Estimates, from a fitted model

# ML-estimated C12 [GPa]; ML-estimated Debye temperature [K]; ML-estimated melting point [K]; ML-estimated thermal conductivity [W/(m K)]; ML-estimated highest Γ-point phonon frequency [cm⁻¹]
Co0.03Pt0.97: 241 240 1899 54 200
Zn4N: 60 290 780 20 430
Ir0.9207Co0.0093Te2: 71 230 1527 8 200
Al0.8Co6.32W0.528Sb0.352: 148 390 1440 12 340
AsO: 13.6 220 645 3.7 720
AgHgF3: 59 170 726 1.0 390
CeAl13 (Fm-3c, cubic): 41.7 440 1149 32 380